ML estimates for possibly hypothetical materials (not calculations).

ML-r²SCAN run on RbSb2PtFe [I4mm] finished: figure of merit ρλ along the optimal transport axis = 29.1 ×10⁻¹⁶ Ω m²